Q: What does ML-r2SCAN meta-GGA give for Sr2Pt4AgIn3 in P-4m2?
A: The interband contribution to ε_2 at 3 eV is 8.6.

Task: estimate the ML-r2SCAN meta-GGA result for Ca8Ir2Au3 in Cmmm.
Answer: interband contribution to ε_2 at 3 eV 5.50

Q: What does ML-r2SCAN meta-GGA give for Ca4FMg3 in P4/mmm?
A: The interband contribution to ε_2 at 3 eV is 4.48.

Task: estimate the ML-r2SCAN meta-GGA result for Cr3Al2B2 in Cmmm.
Answer: interband contribution to ε_2 at 3 eV 16.3

Q: What does ML-r2SCAN meta-GGA give for Ca9Zr6Zn15Co16Cu24 in C2?
A: The interband contribution to ε_2 at 3 eV is 11.1.

Task: estimate the ML-r2SCAN meta-GGA result for Li4B3C9 in Amm2.
Answer: interband contribution to ε_2 at 3 eV 1.66

Q: What does ML-r2SCAN meta-GGA give for CaY2Zn9 in R-3m?
A: The interband contribution to ε_2 at 3 eV is 11.1.

Q: What does ML-r2SCAN meta-GGA give for Cu2PtB in R3?
A: The interband contribution to ε_2 at 3 eV is 13.0.

Task: estimate the ML-r2SCAN meta-GGA result for LaAu3Si2 in C2/m.
Answer: interband contribution to ε_2 at 3 eV 12.9

Q: What does ML-r2SCAN meta-GGA give for Ca2AgPd2Au5 in P-6?
A: The interband contribution to ε_2 at 3 eV is 9.2.

Q: What does ML-r2SCAN meta-GGA give for Ca2Ge2As in Immm?
A: The interband contribution to ε_2 at 3 eV is 12.3.

Q: What does ML-r2SCAN+rVV10 give for SrPdV in R-3?
A: The interband contribution to ε_2 at 3 eV is 8.8.

Task: estimate the ML-r2SCAN meta-GGA result for CaRh2Mn2 in P4/mbm.
Answer: interband contribution to ε_2 at 3 eV 12.6

Q: What does ML-r2SCAN meta-GGA give for NiAgSb4 in P21/c?
A: The interband contribution to ε_2 at 3 eV is 17.1.

Q: What does ML-r2SCAN meta-GGA give for NdAuSi2 in Pnma?
A: The interband contribution to ε_2 at 3 eV is 17.2.

Task: estimate the ML-r2SCAN meta-GGA result for Ca2La2Ir in P4/mmm.
Answer: interband contribution to ε_2 at 3 eV 7.29

Task: estimate the ML-r2SCAN meta-GGA result for IrPdCuGa in F-43m.
Answer: interband contribution to ε_2 at 3 eV 11.6

Q: What does ML-r2SCAN meta-GGA give for Mg2V2GaPt3 in Pbam?
A: The interband contribution to ε_2 at 3 eV is 14.6.

Task: estimate the ML-r2SCAN meta-GGA result for Zr2Ru3AlSi4 in P-4m2.
Answer: interband contribution to ε_2 at 3 eV 15.0

Q: What does ML-r2SCAN meta-GGA give for ZnPd3Pt4 in I4/mmm?
A: The interband contribution to ε_2 at 3 eV is 10.9.

Q: What does ML-r2SCAN meta-GGA give for Ag2ScSn3Ti6 in C2/m?
A: The interband contribution to ε_2 at 3 eV is 13.1.

Task: estimate the ML-r2SCAN meta-GGA result for Sc5C3As in Pbam.
Answer: interband contribution to ε_2 at 3 eV 10.5

Task: estimate the ML-r2SCAN meta-GGA result for SrIr3Pd2 in P6/mmm.
Answer: interband contribution to ε_2 at 3 eV 12.2

Q: What does ML-r2SCAN meta-GGA give for Ag3SbO4 in P-43n?
A: The interband contribution to ε_2 at 3 eV is 2.46.

Task: estimate the ML-r2SCAN meta-GGA result for Mn8In in I4/mmm.
Answer: interband contribution to ε_2 at 3 eV 12.5

Task: estimate the ML-r2SCAN meta-GGA result for Zr2Al5Te5Pd2Pt2 in I4/mmm.
Answer: interband contribution to ε_2 at 3 eV 12.7

Task: estimate the ML-r2SCAN meta-GGA result for HfLaAu2Co4 in P4mm.
Answer: interband contribution to ε_2 at 3 eV 14.9

Task: estimate the ML-r2SCAN meta-GGA result for Ba3ZrPd8Pt4 in Imm2.
Answer: interband contribution to ε_2 at 3 eV 13.7

Task: estimate the ML-r2SCAN meta-GGA result for YHfSn in P4/nmm.
Answer: interband contribution to ε_2 at 3 eV 12.5

Task: estimate the ML-r2SCAN meta-GGA result for Y4Zn3Ru in Pmm2.
Answer: interband contribution to ε_2 at 3 eV 9.1

Q: What does ML-r2SCAN meta-GGA give for Y2Pt3Cu in P63/mmc?
A: The interband contribution to ε_2 at 3 eV is 14.3.

Task: estimate the ML-r2SCAN meta-GGA result for Ca10Zn2Ni9Au3 in P-3m1.
Answer: interband contribution to ε_2 at 3 eV 8.6